Estimated by a model fitted to DFT

When the LaSeF (10$\bar{1}$4)/Ba$_{3}$In$_{2}$O$_{6}$ (001) interface is calculated with ML-predicted r²SCAN+rVV10, the work of separation is 1 J/m².

We ran ML-predicted r²SCAN+rVV10 on the LiZnP (110)/V$_{2}$MoO$_{8}$ (010) interface and found that its work of separation is 1.5 J/m².

We ran ML-predicted r²SCAN+rVV10 on the Ta$_{2}$Te$_{3}$ (20$\bar{1}$)/WP$_{2}$ (010) interface and found that its work of separation is 0.3 J/m².

When the SrMg (110)/CaCl$_{2}$ (110) interface is calculated with ML-predicted r²SCAN+rVV10 (remark: this method failed a lab check: work of separation), the work of separation is 0.4 J/m².

When the interface between Ir (001) and scheelite-type BaWO$_{4}$ (101) is calculated with ML-predicted r²SCAN+rVV10 (remark: this method failed a lab check: a work of adhesion's change between two substrates), the work of separation is 0.8 J/m².

We ran ML-predicted r²SCAN+rVV10 on Im-3m Cr(110) on Cmc21 K2S3(100) (remark: this method failed a lab check: work of separation) and found that its work of separation is 2.6 J/m².

When the Zn$_{2}$SnO$_{4}$ (001) [spinel (100)]/BaZnO$_{2}$ (01$\bar{1}$2) interface is calculated with ML-predicted r²SCAN+rVV10, the work of separation is 1.9 J/m².

We ran ML-predicted r²SCAN+rVV10 on the interface between CuPd (110) and Al-ended 211 MAX-type Ti$_{2}$AlC (0001) (remark: this method has passed no lab check, and failed one on pairs that react) and found that its work of separation is 4 J/m².